Estimates for ideal, clean interfaces

I4/mmm Y2BiO2(103) on Fm-3m Ag(100) by ML-r2SCAN+rVV10 → work of separation 1.3 J/m^2
Tl(0001)/rock salt-type LiF(001) by ML-r2SCAN+rVV10 (remark: this method failed a lab check: a work of adhesion's change between two substrates) → work of separation 0.3 J/m^2
P4/nmm BaZrN2(001) on P4/nmm AgLaOS(102) by ML-r2SCAN+rVV10 → work of separation 1 J/m^2
rhombohedral Al2O3(0001) covered by AcH2(110) by ML-r2SCAN+rVV10 (remark: this method failed a lab check: work of separation) → work of separation 1.9 J/m^2
FePt(101) covered by Mo3Ge(111) by ML-r2SCAN+rVV10 → work of separation 3.7 J/m^2
Ca3GeO(110) covered by Cu(111) by ML-r2SCAN+rVV10 (remark: this method failed a lab check: work of separation) → work of separation 1.9 J/m^2
ZrNi3(0001) covered by Pd(111) by ML-r2SCAN+rVV10 → work of separation 4.7 J/m^2
KErTe2(10-14) covered by InGaSb2(100) [zincblende (110)] by ML-r2SCAN+rVV10 → work of separation 0.5 J/m^2
TiB2(10-11) covered by V3Sn(110) by ML-r2SCAN+rVV10 → work of separation 5.1 J/m^2
hexagonal C(0001) covered by TaB2(10-11) by ML-r2SCAN+rVV10 → work of separation 0.4 J/m^2
RuGa2(001) covered by YP(100) by ML-r2SCAN+rVV10 (remark: this method failed a lab check: work of separation) → work of separation 1.8 J/m^2
WB2(10-12) covered by WC(10-11) by ML-r2SCAN+rVV10 → work of separation 4.7 J/m^2
ZrGe2(010) covered by Y2C3(100) by ML-r2SCAN+rVV10 → work of separation 2.3 J/m^2
LuNbO4(010) covered by YF3(101) by ML-r2SCAN+rVV10 → work of separation 0.9 J/m^2
Ga(010) on Li2O(111) (antifluorite structure) by ML-r2SCAN+rVV10 (remark: this method failed a lab check: a work of adhesion's change between two substrates) → work of separation 0.5 J/m^2
LuMg(110) covered by Cu6Sn5(001) by ML-r2SCAN+rVV10 → work of separation 2.6 J/m^2
UO3(100) covered by CuAl2(110) by ML-r2SCAN+rVV10 (remark: this method failed a lab check: work of separation) → work of separation 2 J/m^2
Lu(10-10) covered by PdHg(101) by ML-r2SCAN+rVV10 → work of separation 3.2 J/m^2
Ir(001) on B-ended ScB2(11−21) (aluminium diboride structure) by ML-r2SCAN+rVV10 (remark: this method has passed no lab check, and failed one on pairs that react) → work of separation 5.9 J/m^2
hexagonal C(0001) covered by TaN(10-10) [P-6m2] by ML-r2SCAN+rVV10 → work of separation 0.5 J/m^2
Fe(110)/Ca-ended orthorhombic perovskite-type CaSnO3(010) by ML-r2SCAN+rVV10 (remark: this method failed a lab check: a work of adhesion's change between two substrates) → work of separation 1.2 J/m^2
Pd3Sn(100) covered by Pt(100) by ML-r2SCAN+rVV10 → work of separation 4.5 J/m^2
InN(10-10) covered by PtAl(111) by ML-r2SCAN+rVV10 (remark: this method failed a lab check: work of separation) → work of separation 2.8 J/m^2
LaLuO3(001) covered by K2Te(110) by ML-r2SCAN+rVV10 → work of separation 0.8 J/m^2